Estimates, from a fitted model

Table. ML-estimated C_11 [GPa].
Cs2LuAgBr6: 39
ErNi2O2C: 290
H12Zn7F2: 57
Zn8Co2Pd3: 200
SbH3 (No. 178): 12
SrGeAu: 120
NdTi2: 100
Rb3CdBSe4: 27